Values estimated by a neural network for possibly hypothetical materials (not calculations).

We ran ML-DFT (r2SCAN) on Au4Ni5Sn6 [R3m] and found that its spectral position of the reflectivity minimum is 485 nm.
When Al₂Ga₃La [P6/mmm, no. 191] is calculated with ML-DFT (r2SCAN), the spectral position of the reflectivity minimum is 472 nm.
We ran ML-DFT (r2SCAN) on Sr2AgNi3Sn4 [P-3m1] and found that its spectral position of the reflectivity minimum is 436 nm.
When La2Hf3Rh6C [C2/m] is calculated with ML-DFT (r2SCAN), the spectral position of the reflectivity minimum is 464 nm.